Surrogate-model predictions

With estimated HSE06, we obtain for N on O's site next to a vacancy of Hf in monoclinic HfO2 (remark: shallow levels aren't counted) a charge transition level (-3/-5) below the conduction band minimum of 2.43 eV.